Ta6Os3Tc (P21/m), (10-2) surface / ML-RPBE / adsorption energy of H by RPBE: -0.85 eV
Pt5Al3Ca7 (P321) / ML-GGA-PBEsol / phonon-limited resistivity at 300 K: 58 μΩ cm